Values estimated by a neural network for materials that may not exist (not first-principles results).

With ML-r²SCAN, we obtain for BaLa24Mg7 (P2/m, monoclinic) a Drude plasma frequency of 1.7 eV.

With ML-r²SCAN, we obtain for ThZr3Sc10CN4 (P21/m, monoclinic) an estimated Eg of 0.0 eV.

Calculations on Rb5WSbS8 (I-4, tetragonal) with ML-r²SCAN yield a formation energy of -1.1 eV per atom.

Calculations on vacancy-mediated iron self-diffusion in Fe3Ge3SbO13 (Cmc21, orthorhombic) (ion charge: 3, path: the easiest) with ML-r2SCAN on a learned potential's paths yield a migration barrier of 1.8 eV.